Surrogate-model predictions for real and hypothetical materials (not simulated directly).

SrAl2As2 (P2/m, no. 10) / ML-DFT (r2SCAN) / modulus of rigidity (G) 39.3 GPa
GdMgN3O3 (I41/amd, no. 141) / ML-r²SCAN+rVV10 / formation energy from the elements -1.76 eV/atom
C14H20O8 (C2, no. 5) / ML-r²SCAN+rVV10 / mh 7.3 m_0
TiCuSbPO8 (P2, no. 3) / ML-r²SCAN+U / compression modulus 160 GPa